Rough figures, taken from calculations and perturbed at random

polar orthorhombic HfO2, complex of a La_Hf substitution and a H interstitial by approximate HSE06 (remark: the host may rearrange around La_Hf–H_i(+2); the host may rearrange around La_Hf(+2)) → Fermi-level-dependent binding energy at the host's own trapped hole's level 0.25 eV